Surrogate-model predictions

1. Au(001) on HfC(110) (rock salt structure): surrogate r2SCAN+rVV10 (remark: this method has passed no lab check, and failed one on pairs that react) interfacial work of separation 3.1 J/m2
2. Ac(111)/CuAl(001) stack: surrogate r2SCAN+rVV10 interfacial work of separation 2.7 J/m2
3. NbAs(101)/Nb3B4(001) stack: surrogate r2SCAN+rVV10 interfacial work of separation 3.6 J/m2
4. NbIr(101)/BeO(11-20) stack: surrogate r2SCAN+rVV10 (remark: this method failed a lab check: work of separation) interfacial work of separation 1 J/m2
5. Pnnm Zr2Se(100) on Fm-3m Rh(111): surrogate r2SCAN+rVV10 interfacial work of separation 3.2 J/m2
6. NbTe4(110)/MgB2(10-10) stack: surrogate r2SCAN+rVV10 interfacial work of separation 1.2 J/m2
7. Ta(100)/InI(001) stack: surrogate r2SCAN+rVV10 (remark: this method failed a lab check: work of separation) interfacial work of separation 1.6 J/m2
8. P4132 Mo3Al2C(110) on Pm-3m KMgH3(110): surrogate r2SCAN+rVV10 (remark: this method failed a lab check: work of separation) interfacial work of separation 1.6 J/m2
9. Pm-3m LaPb3(110) on P21/c As2Se3(010): surrogate r2SCAN+rVV10 (remark: this method failed a lab check: work of separation) interfacial work of separation 0.7 J/m2
10. R-3m MoB2(10-11) on P21/m MoTe2(001): surrogate r2SCAN+rVV10 interfacial work of separation 1.6 J/m2
11. Y2C3(110)/Cr(110) stack: surrogate r2SCAN+rVV10 interfacial work of separation 2.9 J/m2
12. Sr3SnO(100)/Nb3Au(110) stack: surrogate r2SCAN+rVV10 interfacial work of separation 2.1 J/m2
13. Ni(110)/Mo2C(101) stack: surrogate r2SCAN+rVV10 interfacial work of separation 4.7 J/m2
14. Mo5Ge3(101)/K2SO4(100) stack: surrogate r2SCAN+rVV10 (remark: this method failed a lab check: work of separation) interfacial work of separation 0.5 J/m2
15. TaGe2(10-10)/Hf(0001) stack: surrogate r2SCAN+rVV10 interfacial work of separation 3.9 J/m2
16. Tm2O2S(0001)/Sr3V2O8(0001) stack: surrogate r2SCAN+rVV10 interfacial work of separation 0.8 J/m2
17. K(110)/Lu2WO6(001) stack: surrogate r2SCAN+rVV10 (remark: this method failed a lab check: work of separation) interfacial work of separation 1 J/m2
18. Ti5Si3(10-10)/FeSn(10-10) stack: surrogate r2SCAN+rVV10 interfacial work of separation 2.9 J/m2
19. Pm-3m ScAl3(100) on I-4 Zr3Te(100): surrogate r2SCAN+rVV10 interfacial work of separation 2.7 J/m2
20. TiRe(110)/Th2N2Te(103) stack: surrogate r2SCAN+rVV10 (remark: this method failed a lab check: work of separation) interfacial work of separation 2.6 J/m2
21. NdZn(111)/Cr3C(010) stack: surrogate r2SCAN+rVV10 interfacial work of separation 3.8 J/m2
22. Fe4N(111)/BaAgP(0001) stack: surrogate r2SCAN+rVV10 (remark: this method failed a lab check: work of separation) interfacial work of separation 0.9 J/m2
23. VNi3(101)/Ta(110) stack: surrogate r2SCAN+rVV10 interfacial work of separation 5.2 J/m2
24. Mg3Sb2(0001)/RuGa2(001) stack: surrogate r2SCAN+rVV10 interfacial work of separation 1.7 J/m2